compound & space group & case & theory & remark & result \\
\hline
ML GaS supported on Zn(0001) & - & - & ML-r²SCAN+rVV10 & - & energy per unit area to separate the interface into unrelaxed slabs 0.3 J m-2 \\
IrTa on amorphous HfO2 & - & - & ML-r²SCAN & a learned potential made the glass; this method failed a lab check & Φ$_m$,eff 4.0 eV \\
ScAsO4 & P3m1 & - & ML-r²SCAN & - & total (electronic + ionic) dielectric constant 10 \\
CoTiO$_3$(110) & I4/m & - & an ML model of the study of adsorption in HSE06 (starting from r²SCAN's structures) & - & HSE06 adsorption energy of OH 1.1 eV \\
AuAg$_2$S$_2$ & I4/mmm & neutral V$_{\mathrm{Ag}}$ defect, Ag-rich conditions & ML-r²SCAN+rVV10 & - & defect formation energy 0.7 eV \\
NaNbO3/LaScO3 on KTaO3(001) & - & - & an ML model of a dielectric-dependent hybrid+SOC & this method failed a lab check & conduction band lineup (LaScO$_3$ measured from NaNbO$_3$) 3.0 eV \\
P-3m1 SrZn$_2$As$_2$(0001) on Pnma LaYO$_3$(110) & - & - & ML-r²SCAN+rVV10 with HSE06 band edges & - & valence band lineup (SrZn$_2$As$_2$ measured from LaYO$_3$) 2.8 eV \\
Im-3m Li(110)/P2$_1$/c Ni$_7$Se$_2$(001) junction & - & - & ML-r²SCAN+rVV10 & this method failed a lab check & work of interfacial separation 2.0 J m-2 \\
ML WSe$_2$ supported on 1T-TaSe$_2$ & - & - & ML-r²SCAN+rVV10 & - & energy per unit area to separate the interface into unrelaxed slabs 0.3 J m-2 \\
Ca$_2$Rh$_2$Cu$_6$Zn$_9$(10-11) & R-3m & - & ML-r²SCAN & - & work function 3.6 eV \\
Fm-3m ScSb(100) on Cmcm ScGe2(010), fit 3 & - & - & ML-r²SCAN+rVV10 & this method failed a lab check & work of interfacial separation 1.5 J m-2 \\
Ge(110)–ScB$_2$ interface & - & - & ML-r²SCAN with HSE06 band edges & this method failed a lab check & n-SBH 0.5 eV \\